At the ML-r²SCAN level, ordered CsRbAgAl2.5Ga0.5Te6 [#15] shows a G-modulus of 10 GPa. At the ML-r2SCAN+rVV10 level, the Ge–Sn exchange defect in Cd3Sn3Ge2Se8 [#14] (charge: 0) shows an energy required to interchange two atoms on nearby lattice sites of 0.1 eV.